# Neural-network predictions for possibly hypothetical materials (not simulated directly)

Formula; Symmetry; System; Theory; Defect formation energy E_form of a closely spaced antisite pair [eV]
monoclinic Lu3TlO6; C2; thallium–lutetium anti-site defect pair, charge: 0; ML-DFT-r2SCAN; 0.49
tetragonal InCo2Sc2; P4/mbm; cobalt–indium anti-site defect pair, charge: 0; ML-DFT-r2SCAN; 1.22
rhombohedral Pt2Zn; R32; platinum–zinc anti-site defect pair, charge: 0; ML-DFT-r2SCAN; 0.80
rhombohedral GaMgAsS; R3m; magnesium–gallium anti-site defect pair, charge: 0; ML-DFT-r2SCAN; 1.31